Machine-learning estimates, not calculations

| compound | method | remark | result |
|---|---|---|---|
| P-4m2 CdZnTe2(100) [zincblende (110)] on I-43d Th3P4(110) | estimated r2SCAN+rVV10 | - | ideal work of separation (W_sep) 0.9 J/m^2 |
| Fd-3m Bi2Ru2O7(111) on P4/nmm BiOF(001) | estimated r2SCAN+rVV10 | this method failed a lab check: work of separation | ideal work of separation (W_sep) 0.7 J/m^2 |
| P-3m1 Ta2C(10-10) on P4/nmm CaHBr(001) | estimated r2SCAN+rVV10 | this method failed a lab check: work of separation | ideal work of separation (W_sep) 0.7 J/m^2 |
| Fm-3m Ir(100) on I4/mcm AgAuF4(100) | estimated r2SCAN+rVV10 | this method failed a lab check: work of separation | ideal work of separation (W_sep) 2.3 J/m^2 |
| Cmcm SrSn(111) on I-42d CuAlSe2(110) | estimated r2SCAN+rVV10 | this method failed a lab check: work of separation | ideal work of separation (W_sep) 1.1 J/m^2 |
| Ir3Si4(100) [Pnma] deposited on AgIn5Se8(001) [P-42m] | estimated r2SCAN+rVV10 | this method failed a lab check: work of separation | ideal work of separation (W_sep) 1 J/m^2 |
| Sn(110) [I4_1/amd] deposited on Ga4GeO8(20-1) [C2/m] | estimated r2SCAN+rVV10 | this method failed a lab check: work of separation | ideal work of separation (W_sep) 0.6 J/m^2 |
| PbI2(0001) [P6_3mc] deposited on PbTi3O7(001) [P2_1/m] | estimated r2SCAN+rVV10 | - | ideal work of separation (W_sep) 0.3 J/m^2 |
| HoTl(100) [Pm-3m] deposited on SrS(100) [Fm-3m] | estimated r2SCAN+rVV10 | this method failed a lab check: work of separation | ideal work of separation (W_sep) 1.1 J/m^2 |
| Pt(001)/TaN(10−11) (ε-TaN type) stack | estimated r2SCAN+rVV10 | this method has passed no lab check, and failed one on pairs that react | separation work 4.1 J/m^2 |
| Ti6Ge5(010) [Ibam] deposited on BaCu4S3(010) [Cmcm] | estimated r2SCAN+rVV10 | this method failed a lab check: work of separation | ideal work of separation (W_sep) 1.2 J/m^2 |
| Hf(10-11) [P6_3/mmc] deposited on PbTi3O7(001) [P2_1/m] | estimated r2SCAN+rVV10 | this method failed a lab check: work of separation | ideal work of separation (W_sep) 3.1 J/m^2 |
| YH2(110) [Fm-3m] deposited on Al2O3(01-12) [R-3c] | estimated r2SCAN+rVV10 | this method failed a lab check: work of separation | ideal work of separation (W_sep) 1.3 J/m^2 |
| AlB2(10-12) [P6/mmm] deposited on Ti(10-10) [P6_3/mmc] | estimated r2SCAN+rVV10 | - | ideal work of separation (W_sep) 5.5 J/m^2 |
| BaNb4O6(001) [P4/mmm] deposited on NdSe(100) [Fm-3m] | estimated r2SCAN+rVV10 | - | ideal work of separation (W_sep) 2.2 J/m^2 |
| MoC(11-20) [P-6m2] deposited on HfIr3(111) [Pm-3m] | estimated r2SCAN+rVV10 | - | ideal work of separation (W_sep) 5.4 J/m^2 |